- TiS/AlGaN<sub>2</sub>(10-10): ML-r2SCAN with HSE06 band edges (remark: this method failed a lab check) electron injection barrier 1.44 eV
- ScPd<sub>3</sub>/Si(100), with S segregation: ML-r2SCAN with HSE06 band edges (remark: this method failed a lab check) electron injection barrier 0.42 eV
- PdSn<sub>3</sub>/diamond(111): ML-r2SCAN with HSE06 band edges (remark: this method failed a lab check) electron injection barrier 4.15 eV
- TaPd<sub>2</sub>/c-BN(110): ML-r2SCAN with HSE06 band edges (remark: this method failed a lab check) electron injection barrier 3.00 eV